Surrogate-model predictions

CrB-type TaB(010) deposited on chalcopyrite-type ZnSnSb$_2$(100) / surrogate r²SCAN+rVV10 (remark: this method failed a lab check: work of separation) / ideal work of separation (W$_{sep}$): 2.9 J/m^2
cubic antiperovskite K$_3$OI(110) deposited on monoclinic InNbO$_4$(110) / surrogate r²SCAN+rVV10 / ideal work of separation (W$_{sep}$): 0.64 J/m^2
tetragonal SnO(001) deposited on rhombohedral NaHoS$_2$(10$\bar{1}$1) / surrogate r²SCAN+rVV10 / ideal work of separation (W$_{sep}$): 0.3 J/m^2
hexagonal MnAs(10$\bar{1}$1) deposited on rutile-type RuO$_2$(101) / surrogate r²SCAN+rVV10 / ideal work of separation (W$_{sep}$): 1.84 J/m^2
trigonal MgCl$_2$(0001) deposited on t-ZrO$_2$(101) / surrogate r²SCAN+rVV10 / ideal work of separation (W$_{sep}$): 0.35 J/m^2
Fm-3m LaH2(111) on Cmcm AgCuS(100) / surrogate r²SCAN+rVV10 (remark: this method failed a lab check: work of separation) / ideal work of separation (W$_{sep}$): 1.59 J/m^2
hexagonal La$_{10}$Si$_8$O$_3$(10$\bar{1}$0) deposited on B2 YbIn(111) / surrogate r²SCAN+rVV10 / ideal work of separation (W$_{sep}$): 1.99 J/m^2
hexagonal NbSe$_2$(0001) deposited on hexagonal SrCuAs(10$\bar{1}$0) / surrogate r²SCAN+rVV10 (remark: this method failed a lab check: work of separation) / ideal work of separation (W$_{sep}$): 0.81 J/m^2
antifluorite-structured Li$_2$O(111)/Pb(001) interface / surrogate r²SCAN+rVV10 (remark: this method failed a lab check: a work of adhesion's change between two substrates) / separation work: 0.34 J/m^2
P21/m ZrSe3(001) on R-3m NiBr2(0001) / surrogate r²SCAN+rVV10 / ideal work of separation (W$_{sep}$): 0.24 J/m^2
anti-CdI2-structured Ta$_2$C(01$\bar{1}$1)/La(001) interface / surrogate r²SCAN+rVV10 (remark: this method has passed no lab check, and failed one on pairs that react) / separation work: 2.55 J/m^2
body-centered cubic Li(100) deposited on B1 LiF(100) / surrogate r²SCAN+rVV10 (remark: this method failed a lab check: work of separation) / ideal work of separation (W$_{sep}$): 0.39 J/m^2